## TeSeO4 [Cc]
ML-r2SCAN meta-GGA results
effective e33 along the optimum direction: 2.6 C/m2